Crystal & Symmetry & Case & Functional & Formation energy [eV] \\
\hline
Y3InN & Cmcm & neutral N vacancy, N-rich & ML-r²SCAN & 4.54 \\
HfAl4Si4 & P-6m2 & neutral Al vacancy, Al-rich & ML-r²SCAN & 0.79 \\
YBO$_2$S & Cmc2$_1$ & neutral $\mathrm{V_{B}}$, B-rich & ML-r²SCAN & 7.37 \\
half-Heusler SbYPt & - & neutral $\mathrm{V_{Y}}$, Y-rich & ML-r²SCAN & 4.43 \\
GeAsSe & P21 & neutral Se vacancy, Se-rich & ML-HSE06+D3 & 1.64 \\
Sc$_2$FeC$_2$ & C2/m & neutral $\mathrm{V_{Sc}}$, Sc-rich & ML-r²SCAN & 4.79 \\
Bi$_5$Pt$_2$O$_{12}$ & C2/m & neutral $\mathrm{V_{O}}$, O-rich & ML-r2SCAN+rVV10 & 0.92 \\
CsDyMo₂O₈ & P2/c & neutral vacancy on the oxygen sublattice (V(O)), O-rich growth conditions & ML-r2SCANh & 4.68 \\
Fe$_7$Rh$_8$Ga & P4/mmm & neutral $\mathrm{V_{Fe}}$, Fe-rich & ML-r²SCAN & 1.45 \\
Ba$_2$NiMoO$_6$ & Fm$\bar{3}$m & neutral $\mathrm{V_{Ni}}$, Ni-rich & ML-r2SCAN+U & 4.63 \\
Li32TiHf15N31 & Cm & neutral N vacancy, N-rich & ML-r²SCAN & 4.40 \\
ZrMn$_2$Cr$_3$N$_6$ & P$\bar{3}$m1 & neutral $\mathrm{V_{N}}$, N-rich & ML-r²SCAN & 1.10 \\
Li$_3$Hf$_{16}$CuSe$_{20}$ & I4/m & neutral $\mathrm{V_{Se}}$, Se-rich & ML-r²SCAN & 3.79 \\
Ca$_2$Si$_3$O$_8$ & C2/m & neutral $\mathrm{V_{O}}$, O-rich & ML-r²SCAN & 6.13 \\
Ba$_3$Y$_2$O$_5$Cl$_2$ & I4/mmm & neutral $\mathrm{V_{O}}$, O-rich & ML-r²SCAN & 6.56 \\
Ta3S4 & Immm & neutral S vacancy, S-rich & ML-r²SCAN & 3.38 \\
LaPd2Sn & Pnma & neutral Sn vacancy, Sn-rich & ML-r²SCAN & 2.32 \\
CaPd7Bi2 & I4/mmm & neutral Bi vacancy, Bi-rich & ML-r²SCAN & 2.43 \\
Zr9Mo4O3 & P63/mmc & neutral O vacancy, O-rich & ML-r²SCAN & 5.96 \\
full-Heusler Ni$_2$MnAl & - & neutral $\mathrm{V_{Al}}$, Al-rich & ML-r²SCAN & 3.04 \\
Sc$_4$CN$_3$ & R$\bar{3}$m & neutral $\mathrm{V_{N}}$, N-rich & ML-r²SCAN & 2.46 \\
Ba$_2$PoO$_4$ & P2$_1$ & neutral $\mathrm{V_{O}}$, O-rich & ML-r²SCAN & 2.57 \\
V$_7$Se$_2$O$_6$ & P6$_3$/m & neutral $\mathrm{Vac_{O}}$, O-rich & ML-r²SCAN & 5.28 \\
CaZn$_3$O$_4$ & Pmn2$_1$ & neutral $\mathrm{V_{Ca}}$, Ca-rich & ML-r²SCAN & 8.78 \\